Surrogate-model predictions

## elemental silicon, Na interstitial defect next to a Ni interstitial defect
ML-HSE06 results
complex binding energy (EF at the CBM, positive if bound): 0.06 eV

## aluminium nitride, substitutional Re on the Al site next to substitutional Si on the Al site
surrogate HSE06 results
complex binding energy ((Re_Al–Si_Al)^0 from Re_Al^-1 + Si_Al^+1, positive if bound): 0.73 eV

## ordered ferroelectric Hf0.5Zr0.5O2 (space group #7), N interstitial migration, 5+ charge state
ML-estimated HSE06 results
migration barrier: 1.28 eV

## ZrO2 (space group P42/nmc), Re migration by the interstitial mechanism, tetragonal, charge +3
ML-predicted HSE06 results
migration barrier: 2.42 eV

## zircon-type hafnium(IV) silicate, substitutional Lu on the Hf site next to substitutional Nb on the Hf site
estimated HSE06 results
remark: shallow levels aren't counted
trap level Et − Ev (0/-1): 4.05 eV

## magnesium monoxide, substitutional Ti on the Mg site next to an O self-interstitial
ML-predicted HSE06 results
remark: shallow levels aren't counted
trap level Et − Ev (+2/+1): 2.82 eV

## 4H-carborundum (space group #186), substitutional Cl on the C site next to a K interstitial defect
ML-HSE06 results
complex binding energy ((Cl_C–K_i)^+3 from Cl_C^+2 + K_i^+1, positive if bound): -0.61 eV

## cadmium(II) telluride, Hf interstitial migration, neutral charge state
surrogate r²SCAN results
migration barrier: 1.01 eV

## GaP (space group F-43m), N migration by the vacancy mechanism, zinc-blende, on P's site, paired with a vacancy of P, charge -3
ML-estimated HSE06 results
migration barrier: 2.86 eV

## 2H-tungsten(IV) sulfide, substitutional Ga on the W site next to a Li interstitial defect
ML-predicted HSE06 results
complex binding energy ((Ga_W–Li_i)^-2 from Ga_W^-3 + Li_i^+1, positive if bound): 1.52 eV

## gallium mononitride, Cu interstitial defect next to a H interstitial defect
estimated HSE06 results
complex binding energy (EF at the VBM, positive if bound): -0.75 eV

## carbon (space group #227), Br on a lattice site next to P on a lattice site
estimated HSE06 results
remark: shallow levels aren't counted
trap depth Ec − Et (+1/0): 2.62 eV

## A-type lanthanum sesquioxide, substitutional Sr on the La site next to substitutional Te on the O site
ML-HSE06 results
remark: shallow levels aren't counted
trap depth Ec − Et (+3/+1): 3.97 eV

## red copper oxide (space group #224), substitutional Ag on the Cu site next to substitutional P on the O site
ML-predicted HSE06 results
remark: shallow levels aren't counted
trap level Et − Ev (+1/0): 0.29 eV

## monoclinic HfO2 (space group P21/c), F on O's site next to Nb on Hf's site
ML-predicted HSE06 results
remark: shallow levels aren't counted
trap level Et − Ev (+2/+1): 3.39 eV

## SnO2 (space group P42/mnm), Ga migration by the interstitial mechanism, rutile, charge +1
estimated r²SCAN results
migration barrier: 0.45 eV

## zinc-blende boron monoarsenide, substitutional Sb on the B site next to substitutional Si on the B site
ML-estimated HSE06 results
complex binding energy ((Sb_B–Si_B)^+1 from Sb_B^0 + Si_B^+1, positive if bound): 0.02 eV

## cubic yttrium sesquioxide, substitutional As on the O site next to substitutional I on the O site
ML-estimated HSE06 results
complex binding energy ((As_O–I_O)^+3 from As_O^+2 + I_O^+1, positive if bound): 0.49 eV

## TiN (space group Fm-3m), Re migration by the vacancy mechanism, rock-salt, on N's site, paired with a vacancy of N
ML-r²SCAN results
migration barrier: 3.91 eV

## Ir (space group Fm-3m), Nb migration by the vacancy mechanism, fcc, on Ir's site, paired with a vacancy of Ir
ML-predicted r²SCAN results
migration barrier: 2.47 eV

## alpha-aluminum(III) oxide, substitutional Fe on the Al site next to an O vacancy defect
ML-HSE06 results
remark: shallow levels aren't counted
trap level Et − Ev (0/-1): 4.77 eV

## bixbyite diindium trioxide, substitutional La on the In site next to substitutional Zn on the In site
ML-estimated HSE06 results
complex binding energy ((La_In–Zn_In)^0 from La_In^0 + Zn_In^0, positive if bound): 0.43 eV

## alpha-quartz silicon(IV) oxide (space group #154), substitutional As on the Si site next to substitutional Re on the Si site
ML-estimated HSE06 results
complex binding energy ((As_Si–Re_Si)^-1 from As_Si^-1 + Re_Si^0, positive if bound): 1 eV

## 2H-tungsten(IV) selenide, substitutional In on the W site next to substitutional Mo on the W site
surrogate HSE06 results
complex binding energy (EF at the CBM, positive if bound): -0.15 eV

## monoclinic gallium sesquioxide, substitutional Al on the Ga site next to a Na interstitial defect
ML-predicted HSE06 results
complex binding energy ((Al_Ga–Na_i)^+1 from Al_Ga^0 + Na_i^+1, positive if bound): 0.03 eV

## zinc-blende ZnS (space group #216), Ni interstitial migration, 2+ charge state
estimated r²SCAN results
migration barrier: 0.75 eV

## wurtzite beryllium monoxide (space group #186), diffusion of the Re_Be-Vac_Be complex, 1+ charge state
surrogate r²SCAN results
migration barrier: 2.93 eV

## rutile germanium(IV) oxide, substitutional As on the Ge site next to a Ni interstitial defect
ML-estimated HSE06 results
remark: shallow levels aren't counted
trap level Et − Ev (+2/+1): 2.43 eV

## rhombohedral perovskite lanthanum aluminium oxide, substitutional Lu on the Al site next to substitutional N on the O site
surrogate HSE06 results
complex binding energy (neutral pair from neutral constituents, positive if bound): 0.1 eV

## cubic Sc2O3 (space group Ia-3), interstitial C next to interstitial H
ML-HSE06 results
remark: shallow levels aren't counted
trap level Et − Ev (+5/+3): 1.96 eV

## h-BN (space group P63/mmc), Cl on N's site next to Li on B's site
ML-HSE06 results
complex binding energy ((Cl_N–Li_B)^+2 from Cl_N^+2 + Li_B^0, positive if bound): 3.02 eV

## rutile titanium(IV) oxide (space group #136), substitutional La on the Ti site next to an O vacancy defect
ML-HSE06 results
remark: shallow levels aren't counted
trap depth Ec − Et (+2/+1): 2.95 eV